Rough figures, taken from calculations and perturbed at random.

The predicted interface segregation energy with respect to a bulk-like site in Si₀.₅Ge₀.₅ for As_Ge or As_Si at the Si₀.₅Ge₀.₅/Si(001) interface (0.84×10¹⁴ cm⁻²) (remark: the alloy is an ordered stand-in), using approximate DFT-r2SCAN, is about 0.0 eV.
For the metastable (+/0) charge transition level above the VBM for the As_Ge-Sb_Ge associate in diamond-cubic Ge (Fd3̄m, No. 227), the approximate DFT-HSE06 value is 0.5 eV.
Approximate DFT-HSE06 puts the interface segregation energy with respect to a bulk-like site in GaN for Se replacing N at the interface between In₀.₂₅Ga₀.₇₅N and the GaN(0001) substrate (2.85×10¹⁴ cm⁻²) at -0.50 eV.
The (2+/+) charge transition level above the VBM for the Fe_Ga-N_O associate in beta-Ga₂O₃ (C2/m, No. 12) (remark: Fe_Ga–N_O(+2) has rearranged away from the named sites; the host may rearrange around Fe_Ga–N_O(+2)), according to approximate PBE0, is about 1.95 eV.
Note on a-Ni₀.₅₀Si₀.₅₀/Si (contact sample 3, dopant: P_Si, plane 2, site 1, NN: 4 Si): change in electron Schottky barrier height with approximate r²SCAN (VASP, relaxed) is -0.4 eV.
Q: What is the approximate DFT-HSE06 metastable (3+/2+) charge transition level below the CBM for the C_O-Ge_Ga associate in monoclinic Ga₂O₃? A: 1.9 eV.
Within approximate r²SCAN+rVV10 with HSE06 band edges, the ΔEv (film relative to the substrate) for F-43m BN(110) on Cmm2 V2MoO8(010) comes to about 1.0 eV.
